Estimates for ideal, clean interfaces

We ran ML-r2SCAN+rVV10 on C2/c Ta2O5(110) on R-3c GaF3(01-12) and found that its work of separation is 0.68 J/m².

We ran ML-r2SCAN+rVV10 on YSF(101̄0) [P6₃/mmc] on NaYS₂(101̄4) [R3̄m] and found that its work of separation is 0.48 J/m².

We ran ML-r2SCAN+rVV10 on Pbcn W2C(010) on P63/mmc CrSb(10-10) and found that its work of separation is 2.96 J/m².

We ran ML-r2SCAN+rVV10 on La(001)/YSi(111) (remark: this method has passed no lab check, and failed one on pairs that react) and found that its work of separation is 1.75 J/m².